Surrogate-model predictions

| Formula | Symmetry | System | Method | Remark | Result |
|---|---|---|---|---|---|
| rhombohedral perovskite lanthanum aluminium oxide | - | B dopant on a La site complexed with a Ge dopant on an Al site (BLa–GeAl) | ML-hybrid DFT (HSE06) | shallow levels aren't counted | transition level above valence band (-2/-3) 4.98 eV |
| monoclinic HfO2 | P21/c | Cd on Hf's site next to a vacancy of Hf | ML-estimated hybrid DFT (HSE06) | - | binding energy (positive if they attract) (between neutral defects) 1.14 eV |
| wurtzite GaN | P63mc | Zr on Ga's site next to interstitial Be | ML-hybrid DFT (HSE06) | - | binding energy (positive if they attract) (between neutral defects) -0.08 eV |
| diamond cubic elemental silicon | Fd-3m | substitutional Al dopant complexed with a single vacancy (AlSi–VSi) | ML-estimated hybrid DFT (HSE06) | - | binding energy (positive if they attract) (Fermi level at mid-gap) 1.2 eV |
| HfZrO4 | Pc | Al on Zr's site next to P on Zr's site, an ordered alloy | ML-hybrid DFT (HSE06) | - | binding energy (positive if they attract) (Al_Zr(0) + P_Zr(+2) → Al_Zr–P_Zr(+2)) 0.58 eV |
| beta-trisilicon tetranitride | - | S dopant on a N site complexed with a Cr interstitial (S_N–Cr_i) | ML-estimated hybrid DFT (HSE06) | - | binding energy (positive if they attract) (Fermi level at the conduction band's bottom) 0.56 eV |
| alpha-Al2O3 | R-3c | La on Al's site next to interstitial F | surrogate hybrid DFT (HSE06) | - | binding energy (positive if they attract) (La_Al(+1) + F_i(0) → La_Al–F_i(+1)) 1.17 eV |
| 4H-SiC | P63mc | Sb on C's site next to interstitial F | ML-hybrid DFT (HSE06) | - | binding energy (positive if they attract) (between neutral defects) 4.02 eV |